Output of a DFT surrogate for known or invented materials (not simulated directly):

compound & space group & system & method & remark & result \\
\hline
Hf$_{2}$Nb$_{3}$Pd$_{4}$(010) surface & Pnma & - & ML-RPBE & - & RPBE ΔE$_{ads}$(*N) -2.05 eV \\
Sr$_{2}$YAlTe$_{5}$ & Cmc2$_{1}$ & - & ML-r²SCAN+rVV10 & - & bulk modulus B$_{0}$ 34.4 GPa \\
amorphous Si54Y32Sr14 oxide & - & - & ML-r2SCAN meta-GGA & a learned potential made the glass & E$_{form}$ -3.29 eV per atom \\
Pu3MnIr2O12 & Pna21 & - & ML-r2SCAN meta-GGA & - & electronic dielectric permittivity ε$_{el}$ (r2SCAN meta-GGA) 11.9 \\
Zn$_{4}$BeS$_{5}$(100) surface & I-4 & - & ML-r²SCAN+rVV10 & - & ionization potential 6.44 eV \\
SrLuPb$_{6}$O$_{11}$(120) surface & Pna2$_{1}$ & - & ML-r2SCAN meta-GGA & - & specific surface energy 0.59 J m-2 \\
SnO$_{2}$(101) [P4$_{2}$/mnm] on a Sr$_{2}$Sn(100) [Pnma] substrate & - & - & ML-r²SCAN+rVV10 with HSE06 band edges & - & VBO (SnO$_{2}$ − Sr$_{2}$Sn) -3.14 eV \\
MoCr2C & Cmcm & (010) surface & ML-r2SCAN meta-GGA & - & hydrogen adsorption energy calculated with the r²SCAN functional -0.99 eV \\
L12 Ni$_{3}$In & - & - & ML-r2SCAN meta-GGA & without LO-TO splitting & top zone-centre optical mode 259 cm^-1 \\
CaMn$_{42}$Si$_{16}$Pd$_{7}$Rh$_{6}$ & I222 & - & ML-DFT (PBEsol) & - & intrinsic resistivity at 300 K 205 μΩ·cm \\
ZrTi$_{3}$V$_{4}$Pt$_{8}$ & Immm & - & ML-r2SCAN meta-GGA & - & estimated E$_{gap}$ 0.00 eV \\
C$_{14}$H$_{16}$N$_{6}$O$_{4}$ & P2$_{1}$ & - & ML-r²SCAN+rVV10 & - & ΔH$_{f}$ -0.18 eV per atom \\
titanium monoantimonide & Fm-3m & - & ML-r2SCAN meta-GGA & - & bulk modulus B$_{0}$ 89 GPa \\
Mg6N3P & Ia-3 & (110) surface & ML-r²SCAN+rVV10 & - & specific surface energy 1.45 J m-2 \\
CoSi2 on c-BN(001) & - & - & ML-r2SCAN meta-GGA & - & specific interfacial energy 3.69 J m-2 \\
potassium hypomanganate & Pnma & - & ML-r²SCAN+U & - & estimated E$_{gap}$ 2.34 eV \\
RbBaF$_{3}$(100) surface & Pm-3m & - & ML-r2SCAN meta-GGA & - & specific surface energy 0.25 J m-2 \\
Cs$_{2}$LaCeSe$_{4}$ & P2$_{1}$/m & - & ML-r2SCAN meta-GGA & - & m$_{e}$* 4.7 m_0 \\
a-Sn$_{0.5}$In$_{0.4}$Zn$_{0.1}$O$_{x}$ & - & - & ML-r²SCAN+rVV10 & a learned potential made the glass & E$_{form}$ -1.75 eV per atom \\
Zn$_{2}$MoO$_{5}$ & C2/m & - & ML-r2SCAN meta-GGA & - & m$_{e}$* 3.2 m_0 \\
P42/mnm TaO2(100) on Pbca PdS2(001) & - & - & ML-r²SCAN+rVV10 with HSE06 band edges & this method failed a lab check & n-type barrier height 0.28 eV \\
amorphous hafnium yttrium silicon oxynitride (Y/(Hf+Y+Si) = 0.37, Si/(Hf+Y+Si) = 0.21, N/(N+O) = 0.24) & - & - & ML-r2SCAN meta-GGA & a learned potential made the glass & low-frequency dielectric constant 17.6 \\
potassium bromate(001) surface & Pnma & from the bulk band edges & ML-r2SCAN meta-GGA & - & ionization potential 6.76 eV \\
KSbO3/NaSbO3 on LaGaO3(001) & - & - & an ML model of a dielectric-dependent hybrid+SOC & this method failed a lab check & CBO (NaSbO$_{3}$ − KSbO$_{3}$) 1.51 eV \\
CuCd2GaS4 & I-42m & temperature: 300 & ML-r2SCAN meta-GGA & - & Tr(κ$_{L}$)/3 of the isotopically pure material at 300 K (BTE, r2SCAN functional) 6.0 W m-1 K-1 \\
CdGeSe & Pmn2$_{1}$ & - & ML-r²SCAN+rVV10 & without LO-TO splitting & top zone-centre optical mode 232 cm^-1 \\
CaSb2O4 & P42/mbc & (110) surface & ML-r2SCAN meta-GGA & - & ionization potential 5.91 eV \\
Rh3ZnAl2 & P-3m1 & - & ML-r2SCAN meta-GGA & - & shear modulus of elasticity 115 GPa \\
MnCo$_{3}$NiAl$_{5}$ & R3m & neutral missing Mn atom (VMn), Mn-rich conditions & ML-r2SCAN meta-GGA & - & formation energy -0.07 eV \\
MgCrCo$_{2}$As$_{2}$(101) surface & P2$_{1}$/m & - & ML-r2SCAN meta-GGA & - & work function Φ 3.82 eV \\
Y in Ir at 550 K & - & - & ML-r2SCAN meta-GGA & - & free energy change per solute atom on segregation from the bulk to grain boundaries -1.48 eV \\
Ti$_{4}$Sc$_{3}$N(0001) surface & R-3m & - & an ML model of the study of adsorption in HSE06 (starting from r²SCAN's structures) & - & HSE06-calculated hydrogen adsorption energy ΔE_H -1.37 eV \\